Wherever a method is named below, the value is a machine-learned estimate of what it would give, not a calculation or measurement. Some random noise has been added.

We report the ML-hybrid DFT (HSE06) complex binding energy for neutral pair from neutral constituents (positive = bound) for a v(S)-Zn(i) pair in zinc blende ZnS as 2.9 eV.
As for the O–Pt complex (O_i–Pt_i) in zinc oxide, the binding energy (positive if they attract) (between neutral defects) with ML-hybrid DFT (HSE06) comes out at 2.47 eV.
Checked the ML-DFT (r2SCAN) interface segregation energy (lowest-energy interface site minus semiconductor bulk site) for a single tin atom replacing Si at the boundary between Si (100) and a film of a-Hf<sub>0.5</sub>Zr<sub>0.5</sub>O<sub>1.45</sub>N<sub>0.36</sub> (remark: an idealized interface; a learned potential made the glass) and got -0.3 eV.
The ML-hybrid DFT (HSE06) binding energy (positive if they attract) (between neutral defects) for interstitial Cu next to a substitutional Nb impurity in diamond-cubic Ge (#227) is about 2.2 eV.
The complex binding energy (energy cost of separating the pair) for neutral pair from neutral constituents obtained with ML-hybrid DFT (HSE06) for Co on Hf's site next to Mg on Hf's site in HfO2 (Pca21) is 0.3 eV.
The ML-hybrid DFT (HSE06) number for the binding energy (neutral pair from neutral constituents, isolated defects minus complex) of Au on Si's site next to Zr on Ge's site in zinc-blende SiGe (F-43m, an ordered alloy) is 1.54 eV.
For the dopant segregation energy (positive if the dopant prefers the semiconductor interior to every interface site) of interstitial niobium placed at the PdGe-on-Si (100) interface (remark: an idealized interface), ML-DFT (r2SCAN) yields -1.7 eV.
Next is the Ni (111)/HfSiO<sub>4</sub> (100) interface with boron at a dose of 5.1e14 cm^-2 (remark: not checked against measurements), where ML-DFT (r2SCAN) puts the relaxed film-substrate work of separation at 0.91 J m⁻².
ML-DFT (r2SCAN) predicts the relaxed separation work for Sr (111) bonded to V<sub>2</sub>C (111) with 1.50 ML of chlorine in between (remark: not checked against measurements) to be 0.8 J m⁻².
